Estimated by a model fitted to DFT

According to ML-predicted r2SCAN+rVV10, NbRh3(100) [Pm-3m] on YSi2(001) [I41/amd] has a separation work of 5.96 J m⁻².